Rough figures, taken from calculations and perturbed at random

approximate HSE gives a Mg<sub>Ga</sub>-N<sub>O</sub> pair in monoclinic Ga<sub>2</sub>O<sub>3</sub> an association energy (energy cost of separating the pair) for Mg<sub>Ga</sub><sup>1-</sup> + N<sub>O</sub><sup>0</sup> → (Mg<sub>Ga</sub>–N<sub>O</sub>)<sup>1-</sup> of -0.41 eV.
approximate HSE gives a Ge<sub>Al</sub>-Si<sub>Al</sub> pair in wurtzite AlN an association energy (energy cost of separating the pair) for neutral defects of 2.28 eV.
approximate HSE gives a Bi<sub>Ge</sub>-Bi<sub>Ge</sub> pair in diamond-cubic Ge (space group Fd-3m, No. 227) an association energy (energy cost of separating the pair) for Bi<sub>Ge</sub><sup>1+</sup> + Bi<sub>Ge</sub><sup>1+</sup> → (Bi<sub>Ge</sub>–Bi<sub>Ge</sub>)<sup>2+</sup> of -0.36 eV.
approximate HSE predicts that a Be<sub>Ga</sub>-F<sub>i</sub> pair in wurtzite GaN (space group P6<sub>3</sub>mc, No. 186) (remark: Be_Ga–F_i can rearrange into a lower defect; F_i can rearrange into a lower defect) has an association energy (energy cost of separating the pair) for neutral defects of 1.92 eV.
approximate HSE gives a Be<sub>Si</sub>-H<sub>i</sub> pair in 4H-SiC (space group P6<sub>3</sub>mc, No. 186) an association energy (energy cost of separating the pair) for Be<sub>Si</sub><sup>2-</sup> + H<sub>i</sub><sup>1+</sup> → (Be<sub>Si</sub>–H<sub>i</sub>)<sup>1-</sup> of 2.99 eV.
approximate HSE gives an In<sub>Zn</sub>-V<sub>Zn</sub> pair in zincite (ZnO) an association energy (energy cost of separating the pair) for In<sub>Zn</sub><sup>1+</sup> + V<sub>Zn</sub><sup>2-</sup> → (In<sub>Zn</sub>–V<sub>Zn</sub>)<sup>1-</sup> of 1.12 eV.
approximate HSE predicts that an Al<sub>Si</sub>-Ti<sub>Hf</sub> pair in HfSiO<sub>4</sub> (space group I4<sub>1</sub>/amd, No. 141) has an association energy (energy cost of separating the pair) for Al<sub>Si</sub><sup>1-</sup> + Ti<sub>Hf</sub><sup>1-</sup> → (Al<sub>Si</sub>–Ti<sub>Hf</sub>)<sup>2-</sup> of -0.23 eV.
approximate HSE predicts that an Al<sub>Sn</sub>-Ta<sub>Sn</sub> pair in rutile SnO<sub>2</sub> (space group P4<sub>2</sub>/mnm, No. 136) has an association energy (energy cost of separating the pair) for Fermi level at the valence band maximum of 0.05 eV.
approximate HSE predicts that a H<sub>i</sub>-H<sub>i</sub> pair in zinc-blende GaSb has an association energy (energy cost of separating the pair) for Fermi level at the valence band maximum of 1.02 eV.
approximate HSE predicts that a Ge<sub>Y</sub>-Si<sub>Y</sub> pair in C-type Y<sub>2</sub>O<sub>3</sub> has an association energy (energy cost of separating the pair) for neutral defects of 3.17 eV.
approximate HSE gives a B<sub>C</sub>-Sn<sub>C</sub> pair in cubic diamond (C) an association energy (energy cost of separating the pair) for B<sub>C</sub><sup>1-</sup> + Sn<sub>C</sub><sup>0</sup> → (B<sub>C</sub>–Sn<sub>C</sub>)<sup>1-</sup> of -1.36 eV.
approximate HSE predicts that Se on S's site next to a vacancy of S in 2H-MoS2 (space group P63/mmc) has an association energy (energy cost of separating the pair) for Fermi level at the valence band maximum of 0.44 eV.
approximate HSE predicts that a B<sub>Mg</sub>-H<sub>i</sub> pair in MgO (space group Fm-3m, No. 225) has an association energy (energy cost of separating the pair) for Fermi level in the middle of the gap of 1.01 eV.
approximate HSE predicts that Ta on Hf's site next to a vacancy of O in HfZrO4 (space group Pc) (an ordered alloy) has an association energy (energy cost of separating the pair) for Ta<sub>Hf</sub><sup>1-</sup> + V<sub>O</sub><sup>1-</sup> → (Ta<sub>Hf</sub>–V<sub>O</sub>)<sup>2-</sup> of 0.88 eV.
approximate HSE gives a Ga<sub>Si</sub>-H<sub>i</sub> pair in quartz (SiO<sub>2</sub>) (space group P3<sub>2</sub>21, No. 154) an association energy (energy cost of separating the pair) for Fermi level in the middle of the gap of 1.82 eV.
approximate HSE gives Nb on Hf's site next to interstitial N in monoclinic HfO2 (space group P21/c) (remark: Nb_Hf–N_i can rearrange into a lower defect; N_i(-3) can rearrange into a lower defect; the host may rearrange around N_i(-3); N_i can rearrange into a lower defect) an association energy (energy cost of separating the pair) for Nb<sub>Hf</sub><sup>1-</sup> + N<sub>i</sub><sup>3-</sup> → (Nb<sub>Hf</sub>–N<sub>i</sub>)<sup>4-</sup> of -0.03 eV.
approximate HSE gives F on O's site next to Mg on Al's site in α-Al2O3 (space group R-3c) an association energy (energy cost of separating the pair) for Fermi level in the middle of the gap of 0.79 eV.
approximate HSE gives a Sn<sub>In</sub>-H<sub>i</sub> pair in ZnGaInO<sub>4</sub> (space group P2/m, No. 10) (long-range-ordered alloy) an association energy (energy cost of separating the pair) for Sn<sub>In</sub><sup>1+</sup> + H<sub>i</sub><sup>1+</sup> → (Sn<sub>In</sub>–H<sub>i</sub>)<sup>2+</sup> of -0.66 eV.
approximate HSE gives a vacancy of B next to interstitial H in h-BN (space group P63/mmc) (remark: v_B can rearrange into a lower defect) an association energy (energy cost of separating the pair) for V<sub>B</sub><sup>1-</sup> + H<sub>i</sub><sup>1-</sup> → (V<sub>B</sub>–H<sub>i</sub>)<sup>2-</sup> of 4.14 eV.
approximate HSE gives a Sb<sub>Si</sub>-Sb<sub>Si</sub> pair in diamond cubic Si an association energy (energy cost of separating the pair) for Sb<sub>Si</sub><sup>1+</sup> + Sb<sub>Si</sub><sup>1+</sup> → (Sb<sub>Si</sub>–Sb<sub>Si</sub>)<sup>2+</sup> of -0.57 eV.
approximate HSE gives a N<sub>O</sub>-V<sub>O</sub> pair in monoclinic ZrO<sub>2</sub> an association energy (energy cost of separating the pair) for Fermi level in the middle of the gap of 0.7 eV.
approximate HSE predicts that Al on Si's site next to Mg on Si's site in beta-Si3N4 (space group P63/m) has an association energy (energy cost of separating the pair) for Al<sub>Si</sub><sup>1-</sup> + Mg<sub>Si</sub><sup>1-</sup> → (Al<sub>Si</sub>–Mg<sub>Si</sub>)<sup>2-</sup> of 0.06 eV.
approximate HSE predicts that a C<sub>O</sub>-H<sub>i</sub> pair in bixbyite In<sub>2</sub>O<sub>3</sub> has an association energy (energy cost of separating the pair) for C<sub>O</sub><sup>2+</sup> + H<sub>i</sub><sup>1+</sup> + 2 e⁻ → (C<sub>O</sub>–H<sub>i</sub>)<sup>1+</sup> of 0.61 eV.
approximate HSE gives a B<sub>Si</sub>-C<sub>N</sub> pair in sinoite (Si<sub>2</sub>N<sub>2</sub>O) (remark: B_Si–C_N can rearrange into a lower defect) an association energy (energy cost of separating the pair) for Fermi level in the middle of the gap of -0.02 eV.
approximate HSE predicts that a Be<sub>Ga</sub>-V<sub>Ga</sub> pair in cubic GaAs (remark: Be_Ga–v_Ga can rearrange into a lower defect; v_Ga can rearrange into a lower defect) has an association energy (energy cost of separating the pair) for Be<sub>Ga</sub><sup>1-</sup> + V<sub>Ga</sub><sup>2-</sup> → (Be<sub>Ga</sub>–V<sub>Ga</sub>)<sup>3-</sup> of -0.16 eV.
approximate HSE predicts that a V<sub>Ti</sub>-H<sub>i</sub> pair in rutile (TiO<sub>2</sub>) (remark: sensitive to the host's soft mode) has an association energy (energy cost of separating the pair) for V<sub>Ti</sub><sup>4-</sup> + H<sub>i</sub><sup>1+</sup> → (V<sub>Ti</sub>–H<sub>i</sub>)<sup>3-</sup> of 0.32 eV.
approximate HSE gives S on P's site next to Te on P's site in zinc-blende GaP (space group F-43m) an association energy (energy cost of separating the pair) for S<sub>P</sub><sup>1+</sup> + Te<sub>P</sub><sup>1+</sup> → (S<sub>P</sub>–Te<sub>P</sub>)<sup>2+</sup> of -0.32 eV.